Task: estimate the ML-r²SCAN result for Rb4NaCu3F12 (P21/c).
Answer: effective mass (holes) 9.6 m_e

Q: What does ML-RPBE give for the (201) surface of Sc2HfCu3 (Cmmm)?
A: The ΔE_S (RPBE) is -3.17 eV.

Task: estimate the ML-r²SCAN result for the neutral point defect V(N) in CrBaN2 (Cmce) (at the N-rich extreme).
Answer: formation energy E_f 2.56 eV

Task: estimate the ML-r²SCAN result for Ni2CaGe2 (I4/mmm) (remark: without LO-TO splitting).
Answer: highest phonon wavenumber at q = 0 (without LO–TO splitting) 252 cm^-1

Q: What does ML-r²SCAN+rVV10 with HSE06 band edges give for the point defect Ge(Cd) in ZnCdLa2Se5 (Cmc21) (defect formation energy minimized over growth conditions) (remark: further charges may be stable)?
A: The formation energy ΔEf with the Fermi level at the center of the bandgap is 0.43 eV.

Q: What does ML-r²SCAN with HSE06 band edges give for Ti5Ge3 on CdS(10-10) (remark: this method failed a lab check)?
A: The n-type SBH is 0.05 eV.

Task: estimate the ML model of a dielectric-dependent hybrid+SOC result for the BaSn0.75Ge0.25O3/barium titanate heterojunction, coherently strained to (001)-oriented LaInO3 (remark: this method failed a lab check).
Answer: conduction band discontinuity ΔEc (positive if higher in BaTiO3) 1.20 eV

Task: estimate the ML-r²SCAN result for the (32-51) surface of RbHo (R-3m).
Answer: surface formation energy 0.24 J m-2